Calculated results with some random noise added

According to approximate DFT-HSE06, a La–Si defect pair (La$_{Hf}$–Si$_{Hf}$) in monoclinic hafnium oxide (P2$_{1}$/c) (remark: the host may rearrange around La_Hf–Si_Hf(+2); the host may rearrange around La_Hf(+2)) has a binding energy E$_{b}$ (isolated defects minus complex) for Fermi level at the host's own trapped hole's level of 0.76 eV.